Machine-learning estimates, not calculations

Gd2BiO2 (001) [I4/mmm]/ZnF2 (100) [P4_2/mnm] stack | ML-estimated r²SCAN+rVV10 (remark: this method failed a lab check: work of separation) | work of separation W_sep: 2.44 J/m^2
LaRu2 (100) [Fd-3m]/PdGa (100) [P2_13] stack | ML-estimated r²SCAN+rVV10 | work of separation W_sep: 2.82 J/m^2